| crystal | symmetry | functional | remark | predicted band gap [eV] |
|---|---|---|---|---|
| C15H14N4O | No. 4 | ML-HSE | - | 3.70 |
| Ag3F8V2 | No. 12 | ML-HSE | - | 0.00 |
| TlBi(CO3)2 | C2/c | ML-G0W0 with spin-orbit coupling | - | 5.43 |
| Sr2HfSi4O12 | P1 | ML-HSE | - | 6.55 |
| Ra3Sm4O9 | Cc | ML-HSE | 4f levels left out | 4.72 |
| C17H15N3OSe | P-1 | ML-HSE | - | 3.08 |
| MgInGa2As3Se | Pmm2 | ML-HSE | - | 1.19 |
| BaGaHSn | No. 156 | ML-HSE | - | 0.79 |